Estimates from a network trained on simulations for possibly hypothetical materials:

[ML-r2SCAN] Hf2Y2C [R-3m], (01-18) surface: surface formation energy = 1.36 J m⁻²